Surrogate-model predictions

| Formula | Theory | Work of separation [J/m²] |
|---|---|---|
| Ti8Se3(001) with a Li(110) overlayer | ML-estimated r2SCAN+rVV10 | 1.58 |